These calculated values have been blurred a little, so none is exact.

The value we adopt for the approximate r2SCAN+rVV10 with HSE06 band edges conduction offset (film less substrate) of rhombohedral RbHoS2 (10-11) deposited on orthorhombic Sc2Se3 (001) (remark: 4f levels left out) is 1.1 eV.
The binding energy (positive if they attract) (C_Si(0) + O_C(+1) → C_Si–O_C(+1)) that approximate r²SCAN assigns to a C-on-Si antisite defect neighboring O incorporated on the C sublattice in 4H-SiC is 2.2 eV.
The approximate HSE06 number for the binding energy (positive if they attract) (between neutral defects) of Mg incorporated on the Ga sublattice neighboring Si incorporated on the Ga sublattice in wurtzite GaN is about 3.82 eV.
If approximate HSE06+SOC is used for the gallium impurity occupying germanium site 3 in plane 5, surrounded by 3 Ge and 1 Si, at an amorphous Ti0.50(Si,Ge)0.50 contact on Si0.5Ge0.5 (sample 9), the resulting shift of the electron barrier is about 1.2 eV.
The approximate r2SCAN (VASP, relaxed, spin orbit: False) data give the shift of the electron barrier for Sn at film void site 2 (neighbors Ti ×1, Si ×6) in a-Ti0.50Si0.50/Si contact stack sample #4 as about 0.3 eV.
If you need the binding energy (positive if they attract) (between neutral defects) for Ta incorporated on the W sublattice neighboring H in an interstitial position in tungstenite (WS2) (P63/mmc), approximate HSE06 gives about 1.65 eV.
For monolayer HfNCl stacked on monolayer MoS2 (remark: this method failed a lab check: barrier for holes), the hole barrier from the lower sheet into the upper at the approximate r2SCAN+rVV10 with HSE06 band edges level of theory is about 1.2 eV.
According to approximate HSE06+SOC, the electron barrier from the first layer into the second for the junction between GaAs and In0.3125Al0.1875Ga0.5P on GaAs(001) equals 0.30 eV.
With approximate HSE06, the segregation energy (from the interior of Ge) for Tl_Ge at the GaAs/Ge(110) heterointerface (1.46×10¹⁴ per cm²) is about -0.08 eV.
The predicted free energy of segregation to grain boundaries for Be in the Cu matrix (T = 400 K), using approximate r²SCAN, is about -0.38 eV.
The table lists the approximate r²SCAN segregation energy at the deepest site for Tc in Ag at 550 K as -0.11 eV.
Based on approximate r²SCAN, the segregation energy (from the interior of Si) for Te incorporated on Ge or Si sites at the boundary between the Si0.75Ge0.25 layer and the underlying Si(110) (0.6×10¹⁴ per cm²) (remark: the alloy is an ordered stand-in) is estimated at 0.00 eV.
Note on B incorporated on the Ga sublattice neighboring Zn incorporated on the Ga sublattice in wurtzite GaN (P63mc): binding energy (positive if they attract) (between neutral defects) with approximate HSE06 is 0.77 eV.
System: antimony substituted for nitrogen at the interface of AlN grown on GaN(0001) (2.85×10¹⁴ per cm²); functional: approximate HSE06; segregation energy (from the interior of GaN): about 0.03 eV.
The approximate r2SCAN+rVV10 with HSE06 band edges prediction for the valence offset (film less substrate) of half-Heusler HoNiSb (110) deposited on tetragonal CuInS2 (110) (remark: 4f levels left out) is 0.8 eV.
